Estimates, from a fitted model

For each compound: ML-estimated heat of formation [eV/at.]; ML-estimated total thermal conductivity [W/(m K)]; ML-estimated rigidity modulus [gigapascals]; ML-estimated T_m [K]
AgCl6GdK2: -2.10 0.62 9 848
CaTiAlO4F: -3.49 3.7 68 1744
Al3W5: -0.09 20 130 2328
CaEu4O7: -3.40 3.3 60 2266
PbPd2Cl6: -0.84 1.2 9 680
KHoTe2: -1.58 1.9 19 1595
Zn2Si: -0.06 9 51 991
Li2MnSO5 (C2/c): -2.12 2.2 30 1095
FeBr (P42/ncm): -0.56 2.8 11 839
TlAu3F10: -1.24 1.0 11 554
Mg3Ga2O6: -2.71 10 75 2006
LaBiSe2O0.24F0.76: -1.94 1.0 26 1369
Mn7Co (I4/mmm): -0.07 11 75 1409
Co3Br8 (P21): -0.62 1.2 8 534
HgN2: 0.28 2.8 13 623
KLiO: -1.64 3.0 20 1079
SbSeF: -1.14 1.6 14 711
SrLi6O4: -2.23 4.8 58 1553
DyH3: -0.63 6.5 55 1400
Zr0.96Ti0.04N1.2 (Fm-3m): -1.83 9 140 2661
CrSb2Se6: -0.32 1.1 16 904
Co8C: 0.03 21 80 1428
TmPt4: -0.74 21 78 2237
SmOF: -4.18 4.9 65 2456